Be15Al4O21 in #8; ML-r2SCAN; r2SCAN electronic dielectric constant: 2.94
cubic FeNi3(110) on top of cubic Nb3Pt(110), coincidence cell 3; ML-r²SCAN+rVV10 (remark: this method failed a lab check); ideal work of separation: 5.30 J/m2
LiPd3In4 in #44; ML-r2SCAN; elastic shear modulus: 32.8 GPa
GeNbNi2 in #62, neutral V_Ni center, Ni-rich chemical potentials; ML-r2SCAN; energy of formation: 1.11 eV
KAlP2S7 in #5; ML-r2SCAN; r2SCAN electronic dielectric constant: 4.42
TiMn2Pt9 in #123, neutral V_Ti center, Ti-rich chemical potentials; ML-r2SCAN; energy of formation: 4.28 eV
amorphous B53Sn40Zr7 oxide; ML-r²SCAN with HSE06's shift (remark: a learned potential made the glass; this method failed a lab check); predicted Tauc band gap: 3.94 eV
amorphous Sc76Y17Al7 oxynitride with 75% N; ML-r²SCAN+rVV10 (remark: a learned potential made the glass); E: 141 GPa
SrPdAl2 in #63, (110)-oriented surface; ML-r2SCAN; work function Φ: 2.68 eV
LiSi2N3 in #36, (100)-oriented surface; ML-r2SCAN; surface energy γ: 1.95 J/m2
Cs2Te3 in #36; ML-r2SCAN; electron effective mass: 0.40 mₑ
BaCaS2 in Fd-3m; ML-r2SCAN; average lattice thermal conductivity κ_L at 300 K without isotope scattering (Boltzmann transport equation, r2SCAN): 4.0 W/(m·K)
non-crystalline 85.7SiO2–10.3Al2O3–4Y2O3 (mol%); ML-r²SCAN with HSE06's shift (remark: a learned potential made the glass; this method failed a lab check); predicted Tauc band gap: 6.74 eV
Mg8Mn3ZnCd4O16 in #31, V_O center; ML-r²SCAN with HSE06 band edges (remark: further charges may be stable); acceptor ionization energy (0/-): 2.72 eV
Tl2NaLiHfO4 in #2, temperature: 300; ML-r2SCAN; average lattice thermal conductivity κ_L at 300 K without isotope scattering (Boltzmann transport equation, r2SCAN): 1.16 W/(m·K)
CdIn2GeP4 in #31, (100)-oriented surface; an ML model of the study of adsorption in HSE06 (starting from r²SCAN+rVV10's structures); adsorption energy E_ads of H at the HSE06 level: 0.10 eV
hexagonal CuS(0001)/B3 BeTe(110) stack; ML-r²SCAN+rVV10 with HSE06 band edges (remark: this method failed a lab check); E_c − E_F at the interface: 1.19 eV
non-crystalline Si0.85Ti0.15O1.479N0.347; ML-r2SCAN (remark: a learned potential made the glass); predicted band gap including tail states: 2.22 eV
BaYb2O4 in #24; ML-HSE06; high-frequency dielectric constant: 3.73
Na2PtGe17 in #74; ML-HSE06; predicted VBM–CBM gap: 0.20 eV
monolayer BiOCl on Y(10-10); ML-r²SCAN+rVV10 with HSE06 band edges (remark: this method failed a lab check); E_c − E_F at the interface: 0.42 eV
Nd2Zr2Ni9B4 in #123; ML-r2SCAN; plasma energy ħω_p: 3.30 eV
CaMnO3 in #62; ML-r²SCAN+U; orientation-averaged linear expansion coefficient α(300 K): 8.2 ppm/°C
Ta8SbSe in Pmm2; ML-PBEsol + spin-orbit coupling; resistivity ρ at 300 K: 75 μΩ-cm